formula  symmetry  functional  result
Na3VSe4  No. 19  ML-r²SCAN+rVV10  distance to the next valence band 0.002 eV
LaRhSb  No. 62  ML-r2SCAN  cohesive energy 5.12 eV/atom